These calculated values have been blurred a little, so none is exact.

In the approximate r2SCAN description of boron sitting on aluminum or gallium sites where the AlN layer meets the underlying GaN(0001) (areal density 0.71 × 10¹⁴ cm⁻²), the segregation energy from bulk GaN is about 0.0 eV.
In this work, the segregation energy from bulk Si₀.₅Ge₀.₅ for Sn incorporated on Ge or Si sites at the boundary between the Si₀.₅Ge₀.₅ layer and the underlying Si(110) (areal density 1.19 × 10¹⁴ cm⁻²) (remark: the alloy is an ordered stand-in) at the approximate r2SCAN level is about -0.1 eV.
The entry for scandium sitting on gallium or indium sites where the In₀.₂₅Ga₀.₇₅As layer meets the underlying GaAs(001) (areal density 1.56 × 10¹⁴ cm⁻²) records the approximate r2SCAN segregation energy from bulk In₀.₂₅Ga₀.₇₅As as 0.01 eV.
The segregation energy from bulk Si₀.₂₅Ge₀.₇₅ that approximate r2SCAN assigns to the Ge/Si₀.₂₅Ge₀.₇₅(001) heterojunction with an interfacial Ge or Si atom replaced by Zn (areal density 1.59 × 10¹⁴ cm⁻²) (remark: the alloy is an ordered stand-in) is -0.13 eV.
[approximate HSE06] The segregation energy from bulk In₀.₅Ga₀.₅P for magnesium sitting on gallium or indium sites where the In₀.₅Ga₀.₅P layer meets the underlying GaAs(001) (areal density 1.56 × 10¹⁴ cm⁻²) is about -0.14 eV.
Note on S_N at the Al₀.₂₅Ga₀.₇₅N/GaN(0001) interface (areal density 2.85 × 10¹⁴ cm⁻²): segregation energy from bulk GaN with approximate r2SCAN is 0.0 eV.
Approximate r2SCAN predicts the segregation energy from bulk In₀.₂₅Ga₀.₇₅As for interstitial Cu at the In₀.₂₅Ga₀.₇₅As/GaAs(001) interface (areal density 1.56 × 10¹⁴ cm⁻²) to be 0.10 eV.
If you need the segregation energy from bulk Ge for Cl as an interstitial at the interface of Ge on Si0.25Ge0.75(001) (1.59×10¹⁴ per cm²) (remark: another sort of site lies lower; the alloy is an ordered stand-in), approximate HSE06 gives -0.1 eV.
The segregation energy from bulk Al₀.₂₅Ga₀.₇₅As for Te in place of As at the interface of Al0.25Ga0.75As on GaAs(001) (1.56×10¹⁴ per cm²), according to approximate HSE06, is about 0.1 eV.
Approximate r2SCAN segregation energy from bulk Si for Bi incorporated on Ge or Si sites at the boundary between the Si₀.₅Ge₀.₅ layer and the underlying Si(110) (areal density 0.6 × 10¹⁴ cm⁻²) (remark: the alloy is an ordered stand-in): -0.04 eV.
